{"compound": "Fdd2 Sr3As4(010) on Fm-3m LiH(100)", "method": "ML-r2SCAN+rVV10", "remark": "this method failed a lab check", "interface separation energy [J m-2]": 0.37}
{"compound": "GeS (100) covered by Bi2TeO6 (110), coincidence cell 2", "method": "ML-r2SCAN+rVV10", "remark": "this method failed a lab check", "interface separation energy [J m-2]": 0.79}
{"compound": "P21/c Co2Al9(101) on P-3c1 Mg4Nb2O9(0001)", "method": "ML-r2SCAN+rVV10", "remark": "this method failed a lab check", "interface separation energy [J m-2]": 1.43}
{"compound": "MoO3 (100) covered by TiO (201)", "method": "ML-r2SCAN+rVV10", "remark": "this method failed a lab check", "interface separation energy [J m-2]": 3.60}